Machine-learning estimates, not calculations

{"compound": "R-3m La2GeI2(0001) on R3m InGaZnO4(11-20)", "method": "surrogate r2SCAN+rVV10", "interface separation energy [J/m^2]": 0.34}